Machine-learning estimates, not calculations

ML-r²SCAN run on AlN in P63mc, K migration by the vacancy mechanism, wurtzite, on Al's site, paired with a vacancy of Al, charge -5 finished: migration barrier = 2.76 eV
ML-estimated r²SCAN run on α-quartz GeO₂ in #152, diffusion of interstitial Cr, neutral charge state finished: migration barrier = 1.08 eV
estimated r²SCAN run on diamond-cubic C in #227, migration of the Ag_{C}–V_{C} pair, 2- charge state finished: migration barrier = 8.01 eV
ML-estimated HSE run on bulk 2H-WSe₂ in #194, diffusion of interstitial Si, 2+ charge state finished: migration barrier = 1.26 eV
ML-estimated HSE run on GaP in F-43m, Co migration by the interstitial mechanism, zinc-blende, charge +2 finished: migration barrier = 0.73 eV
ML-HSE run on GaAs in F-43m, W migration by the vacancy mechanism, zinc-blende, on Ga's site, paired with a vacancy of Ga, charge -2 finished: migration barrier = 2.32 eV
estimated HSE run on SnO2 in P42/mnm, S migration by the interstitial mechanism, rutile, charge +4 finished: migration barrier = 1.69 eV
surrogate HSE run on ordered zinc-blende Si₀.₅Ge₀.₅ in #216, diffusion of interstitial Nb, 2+ charge state finished: migration barrier = 2.12 eV
ML-estimated r²SCAN run on Rh in Fm-3m, Nb migration by the vacancy mechanism, fcc, on Rh's site, paired with a vacancy of Rh finished: migration barrier = 1.82 eV
estimated r²SCAN run on bulk 2H-MoS₂ in #194, diffusion of interstitial W, 3+ charge state finished: migration barrier = 1.47 eV
ML-r²SCAN run on Ge, diffusion of interstitial P, 1+ charge state finished: migration barrier = 0.47 eV
ML-estimated HSE run on ZnO, diffusion of interstitial Au, 1- charge state finished: migration barrier = 0.95 eV
surrogate r²SCAN run on zinc-blende ZnS in #216, diffusion of interstitial Sn, 4+ charge state finished: migration barrier = 1.88 eV
ML-r²SCAN run on corundum Al₂O₃ in #167, migration of the Li_{Al}–V_{Al} pair, 5- charge state finished: migration barrier = 2.2 eV
ML-r²SCAN run on cuprite Cu₂O in #224, diffusion of interstitial B, 1+ charge state finished: migration barrier = 0.94 eV
ML-r²SCAN run on HfO2 in Pca21, vanadium migration by the interstitial mechanism, polar orthorhombic, charge 0 finished: migration barrier = 2.2 eV
estimated HSE run on wurtzite BeO in #186, diffusion of interstitial N, 3+ charge state finished: migration barrier = 2.32 eV
ML-predicted r²SCAN run on SiC in P63mc, In migration by the vacancy mechanism, 4H, on Si's site, paired with a vacancy of Si, charge -1 finished: migration barrier = 4.43 eV
surrogate r²SCAN run on zircon-type HfSiO₄ in #141, diffusion of interstitial Ar, neutral charge state finished: migration barrier = 0.15 eV
ML-r²SCAN run on GaSb in F-43m, B migration by the vacancy mechanism, zinc-blende, on Ga's site, paired with a vacancy of Ga, charge +1 finished: migration barrier = 2.06 eV
ML-HSE run on rhombohedral LaAlO₃ in #167, diffusion of interstitial As, 1+ charge state finished: migration barrier = 1.2 eV
estimated r²SCAN run on fluorite-type CaF₂ in #225, diffusion of interstitial Si, 2- charge state finished: migration barrier = 1.21 eV
ML-r²SCAN run on tetragonal SnO in #129, diffusion of interstitial W, 4+ charge state finished: migration barrier = 1.29 eV
estimated r²SCAN run on bixbyite Y₂O₃ in #206, migration of the As_{Y}–V_{Y} pair, 1- charge state finished: migration barrier = 2.85 eV